ML estimates for possibly hypothetical materials.

Crystal  Symmetry  Functional  Shear modulus [GPa]
Ca2SrGa3Al4  P-4m2  ML-r²SCAN  34.9